Ni3Sn4 contact on Si (111), with As segregation | ML-r2SCAN with HSE06 band edges (remark: this method failed a lab check) | ΦBn 0.46 eV
MoO3 (100) (Pnma)/TaON (100) (P21/c) | ML-r2SCAN+rVV10 with HSE06 band edges | valence band lineup (MoO3 measured from TaON) -1.95 eV